{"formula": "amorphous Hf32.2Al1.3O66.4", "xc": "ML-r2SCAN with HSE06's shift", "remark": "a learned potential made the glass; this method failed a lab check", "estimated Tauc band gap [eV]": 5.48}